# Properties predicted by machine learning for possibly hypothetical materials (not simulated directly)

amorphous strontium silicon titanium oxide (Sr0.53Si0.42Ti0.05O1.47)
functional: ML-r²SCAN
remark: a learned potential made the glass
energy of formation per atom: -3.19 eV atom⁻¹

SnAgY3Te7 [P63]
functional: ML-r²SCAN
shear modulus μ: 18.3 GPa

ScFePd4Ga2 [P4/mmm], (111) surface
functional: ML-r²SCAN
workfunction: 4.17 eV

ReCs2Br6 [Fm-3m]
functional: ML-r2SCAN+rVV10
electron effective mass m*: 2.01 m₀

Ti12Cr7FeSr4 [P4mm], neutral titanium vacancy, Ti-rich conditions
functional: ML-r²SCAN
E_f: 1.68 eV

V3Fe3PbO3F9 [Cc]
functional: ML-r2SCAN+U
bulk modulus K: 105 GPa

Nb4N5/ZnO (10-10)
functional: ML-r2SCAN with HSE06 band edges
remark: this method failed a lab check
E_c − E_F at the interface: -0.07 eV

Pnnm OsSb2 (110) on top of P-3m1 La2O2Se (0001)
functional: ML-r2SCAN+rVV10 with HSE06 band edges
valence band lineup (OsSb2 measured from La2O2Se): 0.55 eV